Estimates from a network trained on simulations for real and hypothetical materials.

- melt-quenched amorphous As₀.₂₇Sb₀.₀₇Se₀.₆₆: ML-HSE06 (remark: a learned potential made the glass) predicted band gap excluding tail states 2.04 eV